Neither calculated nor measured, every value below is a machine-learned model's estimate of what the named method would find. Some random noise has been added.

For reference, the surrogate HSE06 defect-pair binding energy (all species neutral, positive for attraction) for a substitutional Mo atom and Pd on a host lattice site in adjacent positions in the silicon lattice is about 0.6 eV.
Our surrogate HSE06 estimate of the pairwise binding energy for a monovacancy and one Ga atom in place of a host C atom on neighbouring sites in diamond (remark: all defects neutral) is 6.7 eV.
For an extra F atom between lattice sites at an interface site in the Nb3Sn/Si(001) stack (remark: an idealized interface), the surrogate r2SCAN interfacial segregation energy is -1.8 eV.
Our surrogate r2SCAN estimate of the interfacial segregation energy (energy at the preferred interface site, taking the semiconductor interior as zero) for one Ag atom in an interstitial position in the interfacial region of Cr (bcc)/Si(001) (remark: an idealized interface) is about -1.5 eV.
